Throughout this document, values are a machine-learned model's estimates of what the named functional would produce, not calculations or measurements. Some random noise has been added.

Estimated defect binding energy (pair and separate parts all uncharged, positive means bound) for one H atom in an interstitial position and Fe at an interstitial site in adjacent positions in the germanium lattice (ML-predicted HSE06): 2.2 eV.
According to ML-predicted HSE06, the neutral-pair binding energy for the nearest-neighbour pair of substitutional Sn and Co occupying one Si site in silicon equals about 0.1 eV.
Modelling a single Ru interstitial adjacent to the Sc-on-Ge substitution in SiGe, ordered as zinc blende (the real alloy is random) with ML-predicted HSE06, one finds that the neutral-pair binding energy is 2.45 eV.
The ML-predicted HSE06 data give the binding energy (drop in energy from two distant neutral defects to one neutral pair) for the Cl-on-Si substitution adjacent to substitutional Na on the Si site in silicon as about 3.39 eV.
ML-predicted HSE06 | a defect pair in SiGe (F-43m) with the Ta interstitial next to a single Ni interstitial | pair binding energy (neutral charge states, negative if unbound) | about 1.17 eV
Here the binding energy (cost of moving the two defects far apart, all species neutral) for the nearest-neighbour configuration of Ta substituting for Si and the Ge monovacancy in SiGe, ordered as zinc blende (the real alloy is random) is given by ML-predicted HSE06 as 2.8 eV.
The ML-predicted HSE06 result for the pair stabilization energy (energy saved by combining two neutral defects into a neutral complex) of the nearest-neighbour configuration of an interstitial H atom and an interstitial Ni atom in Ge (Fd-3m) is 1.41 eV.
The ML-predicted HSE06 value of the binding energy (neutral pair relative to its separate neutral parts, positive if bound) for substitutional H directly beside a single S interstitial in germanium is 2.0 eV.
The value we adopt for the ML-predicted HSE06 interstitial binding energy (relative to the existing neutral cluster and a distant neutral interstitial, positive if bound) of the Ni interstitial added to a vacancy whose nearest neighbours include one Zn in germanium is 2.4 eV.
Note on a defect pair in SiGe, ordered as zinc blende (the real alloy is random) with a single Cu interstitial next to O occupying one Si site: defect-pair binding energy (all species neutral, positive for attraction) with ML-predicted HSE06 is about 1.5 eV.
Our ML-predicted HSE06 estimate of the interstitial detachment energy (cost of moving the added interstitial far from the cluster, all species neutral) for an extra C atom between lattice sites attached to a vacancy decorated with four Te on adjacent substitutional sites in Ge (Fd-3m) is about 0.4 eV.
ML-predicted HSE06 predicts the pair binding energy for the In_Ge substitutional defect with the C_i defect as its nearest neighbour in SiGe, ordered as zinc blende (the real alloy is random) (remark: all defects neutral) to be about 1.01 eV.
Property: binding energy (drop in energy from two distant neutral defects to one neutral pair); system: the nearest-neighbour pair of Cl at a site normally held by Ge and Cl at an interstitial site in germanium; ML-predicted HSE06 value: 2.22 eV.
